Machine-learning estimates, not calculations

estimated HSE06 predicts that Be on Si's site next to interstitial Fe in 4H-SiC (P63mc) (remark: shallow levels aren't counted) has a E(+1/0) − E_VBM of 0.53 eV.

surrogate HSE06 gives a single Hf vacancy and Fe at an interstitial site on neighbouring sites in monoclinic HfO2 a fixed-charge binding energy for v_Hf(-4) + Fe_i(+2) → v_Hf–Fe_i(-2) of 4.64 eV.

estimated HSE06 predicts that the complex formed by a monovacancy and substitutional vanadium in diamond cubic elemental silicon has a binding energy (positive if they attract) (vanadium_Si(+1) + v_Si(0) → vanadium_Si–v_Si(+1)) of 1.41 eV.

estimated r2SCAN gives W_In + V_In complex carrying total charge 0 in bixbyite In2O3 a migration barrier of 3.3 eV.

surrogate HSE06 predicts that O substituting for N adjacent to an interstitial Ga atom in wurtzite GaN (P63mc) (remark: shallow levels aren't counted) has a transition level above valence band (+1/0) of 2.78 eV.

ML-estimated HSE06 predicts that the C_O substitutional defect and a single Te atom replacing O on neighbouring sites in HfZrO4 (Pc) (an ordered alloy) has a stabilization energy of the pair in C_O(+6) + Te_O(0) → C_O–Te_O(+6) of 1.37 eV.

estimated r2SCAN predicts that interstitial Cr atoms in charge state +1 in Al2O3 (C2/m) (θ-phase) has a long-range migration barrier of 0.41 eV.

ML-predicted HSE06 predicts that Sc at a site normally held by C with Mg occupying one C site as its nearest neighbour in C (Fd-3m) (remark: shallow levels aren't counted) has a location of ε(0/-1) above the valence band edge of 2.58 eV.

ML-estimated HSE06 gives Ta substituting for Zr as a nearest neighbour of the Na_Zr substitutional defect in monoclinic ZrO2 (P21/c) a binding energy (positive if they attract) (Fermi level at the host's own trapped hole's level) of -0.03 eV.

estimated HSE06 gives a complex of the S-on-N substitution and Ta at a site normally held by Si at nearest-neighbour separation in β-Si3N4 an association energy for S_N(-1) + Ta_Si(0) → S_N–Ta_Si(-1) of 1.55 eV.

ML-HSE06 gives Hf on Zr's site next to Sr on Si's site in zircon, ZrSiO4 (remark: shallow levels aren't counted) a +1/0 level, VBM-referenced of 1 eV.

ML-HSE06 gives C on O's site next to interstitial Cu in β-Ga2O3 (remark: shallow levels aren't counted) an energy of the +2/+1 transition below the conduction band bottom of 2.11 eV.

ML-HSE06 gives the nearest-neighbour pair of Br substituting for O and Be substituting for In in crystalline InGaZnO4, with Ga and Zn ordered in rows (remark: shallow levels aren't counted) a E(+3/+2) − E_VBM of 0.21 eV.

estimated HSE06 gives the Te-on-N substitution as a nearest neighbour of Mg substituting for Al in wurtzite AlN a E_B (neutral) of 5.49 eV.

ML-predicted HSE06 predicts that the first-neighbour pair formed by a single Cu interstitial and the Sc-on-Zn substitution in wurtzite ZnO (remark: shallow levels aren't counted) has a +3/+2 ionization level above the VBM of 0.35 eV.